Task: estimate the ML-r²SCAN result for Ba3Sr3Si4Rh8 [P-3m1].
Answer: crystallographic density Dx 6.35 g cm⁻³

Task: estimate the ML-r²SCAN result for intermetallic V3NbGa [Cmcm].
Answer: transverse speed of sound 3.06 km/s